Estimates from a network trained on simulations (not simulated directly):

[ML-r2SCAN] Ga2Zn4Y3 [C2/m, #12]: opaque-surface solar absorptance α_sol = 43.3 %
[ML-r2SCAN] Sr2PdF8 [P2_1/c, #14], at 300 K: isochoric heat capacity per unit volume = 2.53 MJ/(m³ K)